A fitted model's guesses for materials that may not exist.

We ran ML-r2SCAN+rVV10 on KZnSbTe3 (space group No. 11) and found that its hole eff. mass is 0.71 mₑ.